Neural-network predictions for materials that may not exist (not calculations)

Calculations on I-4 BAsO4(100) on Pnma NaMgF3(001), fit 3 with ML-r²SCAN+rVV10 (remark: this method failed a lab check) yield a work of interfacial separation of 1.1 J m⁻².
Calculations on KAlF4(001) deposited on RbLaO2(0001), lattice match 3 with ML-r²SCAN+rVV10 (remark: this method failed a lab check) yield a work of interfacial separation of 0.7 J m⁻².
Calculations on P42/mnm RuO2(110) on Pm-3m KTaO3(110) with ML-r²SCAN+rVV10 (remark: this method failed a lab check) yield a work of interfacial separation of 1.6 J m⁻².
With ML-r²SCAN+rVV10, we obtain for LaSn3(110) deposited on Ta3B2(100) (remark: this method failed a lab check) a work of interfacial separation of 3.1 J m⁻².
With ML-r²SCAN+rVV10, we obtain for P63/mmc InSe(0001) on Fd-3m Si(111), fit 4 (remark: this method failed a lab check) a work of interfacial separation of 1.0 J m⁻².
With ML-r²SCAN+rVV10, we obtain for SnS2(0001) deposited on Ge(110), lattice match 2 (remark: this method failed a lab check) a work of interfacial separation of 0.6 J m⁻².
With ML-r²SCAN+rVV10, we obtain for AlTi4N3(0001) deposited on CaMg2Sb2(10-11), lattice match 2 (remark: this method failed a lab check) a work of interfacial separation of 1.8 J m⁻².
With ML-r²SCAN+rVV10, we obtain for trigonal La2O3(0001) deposited on NdBO3(100) (remark: this method failed a lab check) a work of interfacial separation of 1.5 J m⁻².
With ML-r²SCAN+rVV10, we obtain for Ta4AlC3(0001) deposited on Sr2NI(10-14) (remark: this method failed a lab check) a work of interfacial separation of 1.3 J m⁻².
With ML-r²SCAN+rVV10, we obtain for CdTe(110) deposited on Ba2ZnN2(001), lattice match 3 (remark: this method failed a lab check) a work of interfacial separation of 0.5 J m⁻².
Calculations on PaAs2(001) deposited on Ba2ZnO3(001), lattice match 2 with ML-r²SCAN+rVV10 (remark: this method failed a lab check) yield a work of interfacial separation of 1.1 J m⁻².
With ML-r²SCAN+rVV10, we obtain for Al(111) deposited on HfTe3(001) (remark: this method failed a lab check) a work of interfacial separation of 0.6 J m⁻².
Calculations on PtSe2(0001) deposited on LiF(100) with ML-r²SCAN+rVV10 (remark: this method failed a lab check) yield a work of interfacial separation of 0.3 J m⁻².
With ML-r²SCAN+rVV10, we obtain for TiS3(101) deposited on LaGa2(10-12) (remark: this method failed a lab check) a work of interfacial separation of 2.2 J m⁻².
Calculations on I41md TaP(001) on F-43m NiMnSb(111) with ML-r²SCAN+rVV10 (remark: this method failed a lab check) yield a work of interfacial separation of 3.8 J m⁻².
Calculations on P-3m1 TiSe2(0001) on Fd-3m C(110) with ML-r²SCAN+rVV10 (remark: this method failed a lab check) yield a work of interfacial separation of 0.5 J m⁻².